formula, symmetry, functional, remark, result
γ-Ca2GeO4(101) with a cubic GaN(110) overlayer, -, ML-r²SCAN+rVV10, this method failed a lab check, work of separation 1.3 J/m²
trigonal SrI2·6H2O, "P321, trigonal", ML-HSE06, -, electronic permittivity 2.7